| crystal | symmetry | functional | result |
|---|---|---|---|
| PbS(110) with a WSe$_{2}$(0001) overlayer | - | ML-r2SCAN+rVV10 with HSE06 band edges | band offset VBM(WSe$_{2}$) − VBM(PbS) -0.47 eV |
| Mg$_{2}$In$_{4}$SeS$_{7}$ | #8 | ML-DFT (r2SCAN) | estimated E$_{gap}$ 1.36 eV |